Formula, Symmetry, System, Method, Result
ordered Na0.5Li0.5AsO3, "C2/c, #15", -, ML-r2SCAN, conduction-band effective mass along c 0.5 m0
O9Ti2V2, "C2/c, #15", -, ML-r2SCAN+U, mass density 3.5 g/cc
Au8Cu, "C2/m, #12", -, ML-r2SCAN, reflectivity at 550 nm 59 %
GaLiMgO5Zn2, "P21, #4", evaluated at temperature T = 300 K, ML-r2SCAN, median phonon scattering time for heat-carrying modes 37 ps
Al12La5Ru4ScSi2, "P4/mmm, #123", -, ML-r2SCAN, L* 77
CaCu4AgSn2Au7, Cmmm, -, ML-r2SCAN, smallest principal Drude plasma energy ħω_p 4.9 eV
As3Bi6Ni6Sr8, "P4/nmm, #129", -, ML-r2SCAN+rVV10, energy by which FM order is favored over the best competing order -2 meV per magnetic atom
film of Pt2Ge(10-11) on KYS2(10-14), -, -, ML-r2SCAN+rVV10, d_min (film–substrate) 2.3 angstrom